Machine-learning estimates for known or invented materials.

Crystal & Symmetry & Functional & Result \\
\hline
Cu$_{3}$Cr$_{4}$O$_{12}$ & P1 & ML-DFT-r2SCAN & estimated E$_{g}$ 0.0 eV \\
AlN (0001) with a LaPt$_{5}$ overlayer & - & ML-DFT-r2SCAN & interface energy 1.5 J m-2 \\